{"compound": "fcc Cu", "system": "isolated Sb solute atom", "method": "ML-DFT (r2SCAN)", "heat of solution from its element [eV]": 0.85}